{"formula": "SrGe7P12", "sg": "R-3, No. 148", "xc": "ML-r2SCAN meta-GGA", "transverse contraction ratio": 0.218}